Compound; Symmetry; Theory; Electron effective mass m* [m_0]
GaAl3Te6 (gallium aluminum telluride); P2_1; ML-r²SCAN+rVV10; 0.5